Machine-learned estimates follow: all values approximate what the named method would give, and none is a calculation or measurement. Some random noise has been added.

For reference, the ML-r2SCAN film-substrate work of separation (including relaxation, with the impurity remaining on the surface where it is more stable) for Nb(110) bonded to TiO2-ended cubic perovskite-type BaTiO3(001) with an amount of Zr equivalent to 0.67 ML in between (remark: not checked against measurements) is 2.8 J/m².
Our ML-r2SCAN+rVV10 estimate of the interfacial work of separation (both surfaces relaxed, impurity retained by the one that binds it more strongly) for Cu(111)/molybdenum disilicide-type WSi2(001) with B at 0.60 monolayer coverage between film and substrate (remark: this method has passed no lab check, and failed one on pairs that react) is 2.9 J/m².
The ML-r2SCAN value of the work of separation (relaxed separated slabs minus the joined interface, per unit area, with the impurity on its preferred side) for a layer of Cr(110) on a substrate of SiO2(111) (α-cristobalite structure) with B at a dose of 1.2e15 cm^-2 sandwiched between them (remark: not checked against measurements) is about 0.5 J/m².
Within ML-r2SCAN+rVV10, the relaxed film-substrate work of separation for the Cu(111)/SrF2(110) (fluorite structure) stack with 3.2 atoms/nm² of Cr between the layers (remark: this method failed a lab check: a work of adhesion's change between two substrates) comes to about 1.0 J/m².
As for Pd(111) on rock salt-type TiN(110) with Mn at 13.6 atoms per nm² between them (remark: not checked against measurements), the relaxed separation energy per unit area with ML-r2SCAN comes out at about 4.02 J/m2.
Method: ML-r2SCAN; property: relaxed separation work (lower of the values for leaving the impurity on the film or on the substrate); structure: the Ag(111)/ε-TaN-type TaN(10-11) stack with 13.8 B atoms per square nanometre between the layers (remark: not checked against measurements); value: 0.6 J/m².
Checked the ML-r2SCAN+rVV10 relaxed separation work for the Rh(111)/ZrO2(-111) (baddeleyite structure) boundary decorated with a sheet density of 1.1e15 Cl atoms per cm² (remark: this method failed a lab check: a work of adhesion's change between two substrates) and got 0.7 J/m2.
ML-r2SCAN+rVV10 | Pd(111)/baddeleyite-type ZrO2(111) with 5.1e14 atoms/cm² of B between film and substrate (remark: this method failed a lab check: a work of adhesion's change between two substrates) | relaxed work of separation (impurity left on the energetically preferred surface) | about 1.6 J/m²
